Machine-learning estimates, not calculations

monoclinic ZrO2 [P2_1/c], Ti–W complex (Ti_{Zr}–W_{Zr}) by surrogate hybrid DFT (HSE06) → binding energy (positive if they attract) (Fermi level at the host's own trapped hole's level) -0.02 eV
monoclinic HfO2 [P2_1/c], In–Mn complex (In_{Hf}–Mn_{i}) by surrogate hybrid DFT (HSE06) → binding energy (positive if they attract) (In_Hf(-1) + Mn_i(+2) → In_Hf–Mn_i(+1)) 0.84 eV
low quartz (SiO2), Ga–Zn complex (Ga_{Si}–Zn_{Si}) by ML-predicted hybrid DFT (HSE06) → binding energy (positive if they attract) (Ga_Si(-1) + Zn_Si(-2) → Ga_Si–Zn_Si(-3)) -2.03 eV
GaN, N interstitial next to an interstitial vanadium atom by estimated hybrid DFT (HSE06) → binding energy (positive if they attract) (N_i(-1) + vanadium_i(+1) → N_i–vanadium_i(0)) 2.26 eV
diamond cubic Si [Fd-3m], interstitial Mn next to interstitial Si by surrogate hybrid DFT (HSE06) → binding energy (positive if they attract) (Fermi level at the conduction band's bottom) 2.33 eV
4H-SiC, Bi–O complex (Bi_{C}–O_{C}) by ML-predicted hybrid DFT (HSE06) → binding energy (positive if they attract) (Bi_C(-1) + O_C(0) → Bi_C–O_C(-1)) 1.47 eV
AlN, As–Zr complex (As_{Al}–Zr_{Al}) by ML-hybrid DFT (HSE06) → binding energy (positive if they attract) (As_Al(0) + Zr_Al(+1) → As_Al–Zr_Al(+1)) 0.56 eV